Approximate values from a learned model for known or invented materials (not calculations)

With ML-PBE0, we obtain for lithium aluminum chloride (LiAlCl$_4$) (P2$_1$/c) an estimated band gap of 7.84 eV. Calculations on HfSbS (Immm) with ML-DFT-HSE06 yield an estimated band gap of 0.00 eV. Calculations on Cd$_2$HgMgSe$_4$ (I$\bar{4}$2m) with ML-G0W0 with spin-orbit coupling yield an estimated band gap of 1.79 eV. Calculations on Zn3(PO4)2·H2O (P21/c) with ML-DFT-HSE06 yield an estimated band gap of 5.74 eV. Calculations on Bi4V2O11 (Pbam) with ML-DFT-HSE06 yield an estimated band gap of 3.12 eV. With ML-HSE06 with spin-orbit coupling, we obtain for NbBa$_3$As$_4$ (Pnma) an estimated band gap of 0.03 eV. Calculations on Pd$_3$TaMg$_2$As$_4$ (P$\bar{4}$2m) with ML-HSEsol yield an estimated band gap of 0.00 eV. With ML-DFT-HSE06, we obtain for Zn$_2$Cd$_3$Hg$_3$S$_8$ (R3m) an estimated band gap of 1.46 eV. With ML-HSEsol, we obtain for In$_8$Te$_6$O$_{25}$ (P1) an estimated band gap of 3.61 eV. With ML-DFT-HSE06, we obtain for IrInNa$_2$S$_4$ (P2/c) an estimated band gap of 2.42 eV. With ML-DFT-HSE06, we obtain for Tl$_5$NaI$_6$ (C222$_1$) an estimated band gap of 2.98 eV. With ML-DFT-HSE06, we obtain for Bi$_2$La$_4$Te (P4/mmm) an estimated band gap of 0.00 eV. With ML-DFT-HSE06, we obtain for TlS$_3$Br (P$\bar{1}$) an estimated band gap of 2.42 eV. Calculations on CsRb$_{10}$Al$_3$Ge$_{12}$Au$_2$ (P1) with ML-DFT-HSE06 yield an estimated band gap of 1.50 eV. Calculations on AlBaBO$_4$ (Cmc2$_1$) with ML-DFT-HSE06 yield an estimated band gap of 6.27 eV. Calculations on InK$_{10}$AsS$_8$Br$_4$ (Imm2) with ML-HSEsol yield an estimated band gap of 2.93 eV. With ML-DFT-HSE06, we obtain for VMgCaCl$_6$ (P$\bar{3}$1c) an estimated band gap of 4.55 eV. Calculations on NbZr$_2$HfO (P4/mmm) with ML-DFT-HSE06 yield an estimated band gap of 0.00 eV. Calculations on Fr4Hf2(O2)F10 (Immm) with ML-DFT-HSE06 yield an estimated band gap of 5.83 eV. Calculations on CsNaPbO3 (P21/m) with ML-DD-r2SCANH with spin-orbit coupling yield an estimated band gap of 3.69 eV. With an ML model of an optimally tuned hybrid with spin-orbit coupling, we obtain for AmLi$_2$Cs$_2$S$_4$ (C2/m) an estimated band gap of 1.91 eV. With ML-DFT-HSE06, we obtain for KAlC$_2$O$_6$ (R$\bar{3}$) an estimated band gap of 6.85 eV. With ML-GW (G₀W₀@r2SCAN), we obtain for V$_2$MgAg$_2$RaO$_8$ (P$\bar{3}$) an estimated band gap of 4.93 eV. Calculations on GeCl$_2$F$_2$ (Pm) with ML-DFT-HSE06 yield an estimated band gap of 6.02 eV.